Estimates, from a fitted model

ML-estimated band gap [eV]
Hf3As0.6N3.4 is 1.41
P-3c1 Ba3SeBi2O9 is 2.51
SiSe2O4 is 4.02
Gd10K2Na2O17 is 5.14
Sn0.15Te0.07Pb0.93Se0.85 is 0.17
C2Cl3GaO6Se is 4.84
Cs2LiSc0.75Y0.25Cl6 is 6.18
F-43m Al0.9Ga0.1As0.559Sb0.441 is 1.57
AlInAg2Se4 is 1.88
Cd0.87Zn0.13SiAs2 is 1.59
FeAsTe0.08Se0.92 is 0.28
Pbca I3P2Pd4 is 1.61
Rb4Zr2.1Hf0.9O14 is 4.59
In0.66Ga0.34As0.2P0.8 is 1.58
Bi1.2In0.8Te3 is 0.27
Eu3Sb0.32Bi3.68S9 is 1.07